Values estimated by a neural network for real and hypothetical materials (not first-principles results).

At the ML-HSE06+SOC level, AlP0.8125Sb0.1875/In0.75Ga0.25As0.125P0.875 on AlAs0.75P0.25(001) (remark: this method failed a lab check) shows a band offset CBM(In0.75Ga0.25As0.125P0.875) − CBM(AlP0.8125Sb0.1875) of 0.1 eV.

According to ML-r2SCAN+rVV10, orthorhombic Rb6H4S (Cmcm) has a hole effective mass of 5 m₀.

According to ML-r²SCAN, cubic zinc iridium sulfide ZnIrS (F-43m) has an ω_p of 5.2 eV.

According to ML-GW (G0W0 from r2SCAN), monoclinic LiYSnWO6 (P21) has a predicted bandgap energy of 3.5 eV.

According to an ML model of a dielectric-dependent hybrid+SOC, β-AlGaO3/β-Ga2O3, strained to β-Al1.5In0.5O3 (010) (remark: this method failed a lab check) has a band offset CBM(β-Ga2O3) − CBM(β-AlGaO3) of -1.1 eV.

According to ML-r2SCAN+U and HSE06, monoclinic Li3Mo(PO4)2 (C2/m) has an electronic part of the relative permittivity (ε_el) of 2.9.

According to ML-r2SCAN with HSE06's shift, amorphous Si28B30Se33Ta9 (remark: a learned potential made the glass; this method failed a lab check) has a predicted optical band gap E_g from the Tauc plot of 1.7 eV.

According to ML-HSE06+SOC, In0.625Al0.375As0.6875Sb0.3125/AlGaSb (93.75% Al), strained to GaSb (001) (remark: this method failed a lab check) has a band offset VBM(In0.625Al0.375As0.6875Sb0.3125) − VBM(Al0.9375Ga0.0625Sb) of -0.1 eV.

According to ML-r2SCAN+rVV10, BiAsS4 (2L) (remark: this method failed a lab check) has a separation work of 0.25 J/m^2.

At the ML-r2SCAN+rVV10 with HSE06 band edges level, single-layer WSSe (S side down)/Cu(110) (remark: this method failed a lab check) shows a barrier height Φ_Bn of 0.4 eV.

At the ML-r2SCAN+rVV10 level, tetragonal In-Al compound InAl(1 1 0) surface (P4/mmm) shows a work function Φ of 4.1 eV.

At the ML-r²SCAN level, Sc8NiC4 (I4/m) shows a predicted bandgap energy of 0.0 eV.

According to an ML model of a learned potential, glassy tellurium-selenium (85 at.% Te and 15 at.% Se) has a mass density ρ_m of 5.7 g/cm^3.

At the ML-r²SCAN level, orthorhombic Cu2Te2P3Ir6Pd32 (Immm) shows a formation enthalpy of -0.1 eV/atom.

At the ML-r²SCAN level, amorphous As68Mg19Ta13 oxynitride with 10% N (remark: a learned potential made the glass) shows an energy of formation of -2.1 eV/atom.

At the ML-r2SCAN+rVV10 level, F-43m BAs(111)B/I4/mmm Tb2O2Te(101) (remark: this method failed a lab check) shows an interface separation energy of 1.2 J/m^2.